Surrogate-model predictions

Calculations on Mo on Hf's site next to W on Hf's site in HfO2 (Pca21) with ML-estimated HSE06 (remark: shallow levels aren't counted) yield a transition level above valence band (+2/+1) of 3.15 eV.